Q: What does ML-r²SCAN with HSE06 band edges give for a bismuth-site vacancy (VBi) in BiB₇O₁₂ (P1, triclinic) (remark: further charges may be stable)?
A: The transition level ε(+1/0) measured from the VBM is 1.38 eV.

Task: estimate the ML-HSE result for Tc vacancy in TcSeS (P-6m2) (remark: further charges may be stable).
Answer: transition level ε(+1/0) measured from the VBM 0.33 eV

Task: estimate the ML-HSE result for iridium incorporated on the mercury sublattice (IrHg) in HgZn₂Te₃ (Imm2, orthorhombic) (remark: further charges may be stable).
Answer: transition level ε(+1/0) measured from the VBM 0.26 eV

Q: What does ML-HSE give for Sn on In's site in AgIn2PSe2 (I-4m2) (remark: further charges may be stable)?
A: The transition level ε(+1/0) measured from the VBM is 0.87 eV.

Task: estimate the ML-DD-RSH-CAM result for titanium incorporated on the aluminum sublattice (TiAl) in AlP (F4̄3m, cubic) (remark: further charges may be stable).
Answer: transition level ε(+1/0) measured from the VBM 0.98 eV

Task: estimate the ML-DD-RSH-CAM result for yttrium incorporated on the cadmium sublattice (YCd) in Cd₄ZnS₅ (R3m, rhombohedral) (remark: further charges may be stable).
Answer: transition level ε(+1/0) measured from the VBM 2.75 eV

Task: estimate the ML-r²SCAN+rVV10 with HSE06 band edges result for aluminum incorporated on the zinc sublattice (AlZn) in CdZnTe₂ (P4̄m2, tetragonal) (remark: further charges may be stable).
Answer: transition level ε(+1/0) measured from the VBM 1.80 eV

Q: What does ML-PBE0 give for N on O's site in HfO2 (P21/c) (remark: further charges may be stable)?
A: The transition level ε(+1/0) measured from the VBM is 2.04 eV.

Task: estimate the ML-r²SCAN with HSE06 band edges result for terbium at the copper position in BiCuPdSe3 (P2_12_12_1) (remark: further charges may be stable; 4f levels left out).
Answer: transition level ε(+1/0) measured from the VBM 0.96 eV

Task: estimate the ML-HSE result for Cl on S's site in WMoS4 (P-3m1) (remark: further charges may be stable).
Answer: transition level ε(+1/0) measured from the VBM 0.83 eV

Task: estimate the ML-HSE result for fluorine incorporated on the selenium sublattice (FSe) in MgSe₂ (Pa3̄, cubic) (remark: further charges may be stable).
Answer: transition level ε(+1/0) measured from the VBM 0.27 eV

Q: What does ML-r²SCAN+rVV10 with HSE06 band edges give for chlorine incorporated on the sulfur sublattice (ClS) in Ga₂TeS₄ (I4/m, tetragonal) (remark: further charges may be stable)?
A: The transition level ε(+1/0) measured from the VBM is 1.52 eV.

Q: What does ML-HSE give for S on Cd's site in Cd4Te3S (Pmn21) (remark: further charges may be stable)?
A: The transition level ε(+1/0) measured from the VBM is 0.25 eV.

Q: What does ML-HSE give for hydrogen incorporated on the oxygen sublattice (HO) in Mg₂SiO₄ (P3̄m1, trigonal) (remark: further charges may be stable)?
A: The transition level ε(+1/0) measured from the VBM is 5.02 eV.

Q: What does ML-HSE give for oxygen incorporated on the fluorine sublattice (OF) in BaMgF₄ (Cmc2₁, orthorhombic) (remark: further charges may be stable)?
A: The transition level ε(+1/0) measured from the VBM is 1.91 eV.

Task: estimate the ML-r²SCAN with HSE06 band edges result for barium incorporated on the silver sublattice (BaAg) in AgPt₂PSe₄ (C2, monoclinic) (remark: further charges may be stable).
Answer: transition level ε(+1/0) measured from the VBM 0.64 eV

Q: What does ML-r²SCAN with HSE06 band edges give for carbon incorporated on the oxygen sublattice (CO) in Na₂LaBO₄ (P1̄, triclinic) (remark: further charges may be stable)?
A: The transition level ε(+1/0) measured from the VBM is 2.58 eV.

Q: What does ML-r²SCAN with HSE06 band edges give for chlorine incorporated on the oxygen sublattice (ClO) in LiNbO₂ (R3m, rhombohedral) (remark: further charges may be stable)?
A: The transition level ε(+1/0) measured from the VBM is 1.66 eV.

Task: estimate the ML-r²SCAN with HSE06 band edges result for dysprosium incorporated on the sodium sublattice (DyNa) in NaLi₃SiO₄ (I4₁/a, tetragonal) (remark: further charges may be stable; 4f levels left out).
Answer: transition level ε(+1/0) measured from the VBM 5.77 eV

Task: estimate the ML-HSE result for Nb on Pt's site in Nb2Pt3Se8 (Pbam) (remark: further charges may be stable).
Answer: transition level ε(+1/0) measured from the VBM 0.93 eV

Task: estimate the ML-r²SCAN with HSE06 band edges result for oxygen incorporated on the germanium sublattice (OGe) in YBi₇Ge₈Te₂₀ (P3m1, trigonal) (remark: further charges may be stable).
Answer: transition level ε(+1/0) measured from the VBM 0.10 eV

Task: estimate the ML-r²SCAN with HSE06 band edges result for a fluorine-site vacancy (VF) in RaCa₃F₈ (Fm3̄m, cubic) (remark: further charges may be stable).
Answer: transition level ε(+1/0) measured from the VBM 7.14 eV

Q: What does ML-HSE give for interstitial H in Sm2Ti2O5S2 (I4/mmm) (remark: further charges may be stable; 4f levels left out)?
A: The transition level ε(+1/0) measured from the VBM is 1.99 eV.

Task: estimate the ML-HSE result for Ta on Er's site in ErMoO4Cl (C2/m) (remark: further charges may be stable; 4f levels left out).
Answer: transition level ε(+1/0) measured from the VBM 2.77 eV